The following values are all machine-learning estimates of the named functional's results, rather than calculations or measurements. Some random noise has been added.

ML-HSE06 | a pair made of Fe in an interstitial position and Al in an interstitial position in cubic boron arsenide (F-43m) | binding energy (positive if they attract) (between neutral defects) | 1.29 eV
With the ML-HSE06 functional, the pairing energy (neutral defects, positive means attraction) for interstitial Ti next to interstitial Zr in zinc-blende GaAs (F-43m) works out to about 1.5 eV.
For La on Al's site next to S on O's site in α-Al2O3 (R-3c), the binding energy of the complex (energy cost of separating the pair) for neutral pair from neutral constituents expected from ML-HSE06 is about 0.5 eV.
ML-HSE06 | P on O's site next to Sb on O's site in rutile TiO2 (P42/mnm) | pairing energy (neutral defects, energy cost of separating the pair) | about 0.0 eV
System: the Vac_As–Ni_i center in gallium arsenide; functional: ML-HSE06; pair binding energy for neutral pair from neutral constituents (isolated defects minus complex): 2.07 eV.
The entry for the 1NN complex of an extra Cu atom on the monolayer with one Na atom in place of a host W atom in 1L tungsten diselenide records the ML-HSE06 complex binding energy (sum of the two neutral formation energies minus that of the neutral pair) as 1.73 eV.
When interstitial C next to interstitial Pd in cubic BAs (F-43m) is treated with ML-HSE06, the complex binding energy for neutral defects (> 0 is attractive) is about 2.36 eV.
For the defect-pair binding energy of the S-on-Se substitution paired with Ge on the Mo sublattice at nearest-neighbour distance in 1L molybdenum diselenide (remark: all defects neutral), ML-HSE06 yields about 0.42 eV.
ML-HSE06 | zinc at an interstitial site neighboring a vanadium atom occupying an indium lattice site in indium monophosphide (InP) | binding energy (positive if they attract) (between neutral defects) | 0.8 eV
Within the ML-HSE06 approximation, the pair binding energy for neutral defects (> 0 is attractive) for interstitial Al next to interstitial Ti in hexagonal La2O3 (P-3m1) takes the value 0.1 eV.
With exchange and correlation described by ML-HSE06, the neutral complex binding energy for the first-neighbour pair formed by Bi on the Mo sublattice and S substituting for Se in 1L molybdenum diselenide is 0.6 eV.
Our ML-HSE06 estimate of the binding energy (positive if they attract) (between neutral defects) for the Si_Ge–Sᵢ center in tetragonal GeO₂ is 0.9 eV.
